ML-r2SCAN+rVV10 gives a neutral O vacancy in Na3Fe3Mo2O12 in Ia-3d (O-rich) a defect formation enthalpy ΔH_f of 3.4 eV.

ML-r²SCAN gives a neutral phosphorus vacancy defect (VP) in hafnium chromium phosphide (Hf2Cr2P3) in C2/m (P-rich) a defect formation enthalpy ΔH_f of 3.4 eV.